A fitted model's guesses for materials that may not exist (not simulated directly).

Crystal  Symmetry  Theory  Electron Fröhlich coupling constant
YKCl4  P2/c, No. 13  ML-r²SCAN+rVV10 and r²SCAN  7.8